ML estimates for possibly hypothetical materials

Calculations on NaSiS$_2$ [No. 10] with ML-DFT-r2SCAN yield an electronic permittivity by r2SCAN of 4.24. Calculations on AgCuBeSiP$_4$ [No. 82] with ML-DFT-r2SCAN yield an electronic permittivity by r2SCAN of 12.5. Calculations on SnH$_5$C$_2$VO$_3$ [No. 9] with ML-r2SCAN and r2SCAN+rVV10 yield an electronic permittivity of 3.66. Calculations on Y2WO6 [P21/m] with ML-DFT-r2SCAN yield an electronic permittivity of 4.44. With ML-r2SCAN+U and HSE06, we obtain for LiAcOS [No. 29] an electronic permittivity of 4.32. With ML-DFT-r2SCAN, we obtain for SnWTeO8 [C2, #5] an electronic permittivity by r2SCAN of 4.40. Calculations on Sr$_2$Zn$_2$As$_3$ [No. 12] with ML-DFT-r2SCAN yield an electronic permittivity by r2SCAN of 11.1. With ML-DFT-r2SCAN, we obtain for PrScSiO$_5$ [No. 2] an electronic permittivity by r2SCAN of 3.72. With ML-HSE06, on the structure from r2SCAN+U, we obtain for HfVO3 [P4212] an electronic permittivity in HSE06 of 4.68. Calculations on FrYSe$_2$ [No. 194] with ML-DFT-r2SCAN yield an electronic permittivity by r2SCAN of 5.17. Calculations on Mn$_3$As$_2$O$_9$ [No. 217] with ML-DFT-r2SCAN yield an electronic permittivity by r2SCAN of 4.13. Calculations on Hg3AsO4 [P21/c] with ML-DFT-HSE06 yield an electronic permittivity of 4.85.